Learned estimates of DFT results for real and hypothetical materials (not simulated directly)

Within ML-r²SCAN, the (110) surface of Sr4Cu3Ag (Pmm2) is found to have a work function of 2.55 eV.

Within ML-r2SCAN+rVV10, amorphous Ti21.6Ca17.6O60.8 (remark: a learned potential made the glass) is found to have a Young's modulus of 93 GPa.

Within ML-r²SCAN, In and Nb on each other's sites in InNb4S8 (indium niobium sulfide) (F-43m) (charge: 0) is found to have an energy to exchange two nearby atoms of 2.67 eV.

Within ML-r2SCAN+rVV10, Rb4LiCu3F12 (I4/mmm) is found to have a formation energy of -2.51 eV per atom.

Within ML-r²SCAN, SrMg3C4O12 (R-3) is found to have a static dielectric constant of 8.4.

Within ML-r²SCAN, a dilute Ni solute in Mn (P63/mmc) is found to have a heat of solution from its element of -0.42 eV.

LaScO3/LaGa0.5Sc0.5O3 (substrate: BaHf0.5Sn0.5O3(001)) was studied in an ML model of a dielectric-dependent hybrid + spin-orbit coupling (remark: this method failed a lab check), where its electron barrier from the first layer into the second equals 0.21 eV.

Ca2Ni3F10 (calcium nickel fluoride) (C2/m) was studied in ML-r²SCAN, where its hole mass equals 21.9 m_e.

Within ML-r²SCAN, K3LaO5 (potassium lanthanum oxide) (I4/m) is found to have an electronic permittivity by r2SCAN of 2.87.

Ta3Cr on amorphous ZrO2 with 2 O/nm² between them was studied in ML-r²SCAN (remark: a learned potential made the glass), where its unrelaxed work of separation equals 3.59 J/m².

Pm-3m KZnF3(110) on Fd-3m Si(111), fit 4 was studied in ML-r2SCAN+rVV10 with HSE06 band edges, where its valence offset (film less substrate) equals -4.21 eV.

amorphous Zr34.9O56N9.1 was studied in ML-r2SCAN+rVV10 (remark: a learned potential made the glass), where its Young's modulus equals 145 GPa.